{"compound": "AuTa2O7F", "space_group": "Cmmm", "method": "ML-r2SCAN", "longitudinal sound speed [km/s]": 6.28}
{"compound": "K2S2", "space_group": "#71", "method": "ML-r²SCAN+rVV10", "bulk over shear modulus": 2.51}
{"compound": "AlAsCa2", "space_group": "#160", "method": "ML-r²SCAN+rVV10", "reflectance (633 nm) [%]": 36.8}
{"compound": "Ba8N8Ru3", "space_group": "#12", "method": "ML-r2SCAN", "least unscreened plasma energy over polarisations [eV]": 0.62}